Approximate values from a learned model (not first-principles results)

ML-DFT-r2SCAN gives the (10-1) silver metagermanate surface (#11) a valence band maximum below the vacuum level of 5.65 eV.

ML-DFT-r2SCAN gives the (101) C10H20N2O2 surface (#2) a valence band maximum below the vacuum level of 5.49 eV.

ML-DFT-r2SCAN gives the (210) ZnMg3Sb2N6 surface (#4) a valence band maximum below the vacuum level of 5.02 eV.

ML-DFT-r2SCAN predicts that the (010) K2GeSe3 surface (#62) has a valence band maximum below the vacuum level of 4.17 eV.

ML-DFT-r2SCAN gives the (210) SnAl4O7 surface (#31) a valence band maximum below the vacuum level of 6.72 eV.

ML-DFT-r2SCAN gives the (110) NaFrF6 surface (#2) a valence band maximum below the vacuum level of 7.82 eV.

ML-DFT-r2SCAN gives the (100) surface of CaScZnNO6 (Pnma) a valence band maximum below the vacuum level of 6.36 eV.

ML-r²SCAN+rVV10 gives the (001) CdZnSbCl surface (#51) a valence band maximum below the vacuum level of 5.41 eV.

ML-r²SCAN+rVV10 gives the (100) CdMg2KSiSb3Te4 surface (#4) a valence band maximum below the vacuum level of 4.75 eV.

ML-DFT-r2SCAN predicts that the (001) surface of SrSn2O5 (Imma) has a valence band maximum below the vacuum level of 5.44 eV.

ML-DFT-r2SCAN gives the (1-10) Mo3BeSe4 surface (#1) a valence band maximum below the vacuum level of 5.26 eV.

ML-DFT-r2SCAN gives the (110) Pa2Ba2O7 surface (#227) a valence band maximum below the vacuum level of 3.68 eV.

ML-r²SCAN+rVV10 gives the (11-23) Sr2LiSbS surface (#146) a valence band maximum below the vacuum level of 3.46 eV.

ML-DFT-r2SCAN predicts that the (11-2) surface of ZnAlGeN3 (Cc) has a valence band maximum below the vacuum level of 5.70 eV.

ML-DFT-r2SCAN predicts that the (001) surface of KEuW2O8 (C2/c) has a valence band maximum below the vacuum level of 6.75 eV.

ML-DFT-r2SCAN gives the (101) La2PbS4 surface (#62) a valence band maximum below the vacuum level of 5.30 eV.

ML-DFT-r2SCAN predicts that the (105) CoMg2Sr2O2S2 surface (#139) has a valence band maximum below the vacuum level of 3.01 eV.

ML-r²SCAN+U+rVV10 gives the (110) schafarzikite-type NiSb2O4 surface a valence band maximum below the vacuum level of 6.22 eV.

ML-DFT-r2SCAN gives the (42-1) monoclinic MoGd2O6 surface a valence band maximum below the vacuum level of 6.19 eV.

ML-DFT-r2SCAN gives the (010) LuTeF surface (#63) a valence band maximum below the vacuum level of 5.01 eV.

ML-DFT-r2SCAN gives the (011) PdMgBi2O6 surface (#14) a valence band maximum below the vacuum level of 4.88 eV.

ML-DFT-r2SCAN predicts that the (111) LaAs3O9 surface (#11) has a valence band maximum below the vacuum level of 7.57 eV.

ML-r²SCAN+rVV10 predicts that the (111) AlAc3CaO8 surface (#63) has a valence band maximum below the vacuum level of 4.69 eV.

ML-DFT-r2SCAN gives the (001) BeAg2GeTe4 surface (#121) a valence band maximum below the vacuum level of 4.64 eV.

ML-DFT-r2SCAN predicts that the (010) surface of Cu2ZnSiS4 (Pc) has a valence band maximum below the vacuum level of 5.34 eV.

ML-DFT-r2SCAN gives the (010) Sc20Ga3Zn18As19S20 surface (#8) a valence band maximum below the vacuum level of 4.51 eV.

ML-DFT-r2SCAN gives the (201) VRbOF3 surface (#55) a valence band maximum below the vacuum level of 4.67 eV.

ML-r²SCAN+rVV10 gives the (110) ZnMg2O3 surface (#218) a valence band maximum below the vacuum level of 5.76 eV.

ML-DFT-r2SCAN predicts that the (02-21) surface of Ti3WN6 (R3) has a valence band maximum below the vacuum level of 5.98 eV.

ML-DFT-r2SCAN predicts that the (010) AlCsTeBr2 surface (#2) has a valence band maximum below the vacuum level of 5.40 eV.

ML-DFT-r2SCAN predicts that the (10-2) Be2Mg2Ag3Tl5Na2S14 surface (#4) has a valence band maximum below the vacuum level of 5.55 eV.

ML-DFT-r2SCAN predicts that the (2-11) MnRh3O6 surface (#2) has a valence band maximum below the vacuum level of 5.22 eV.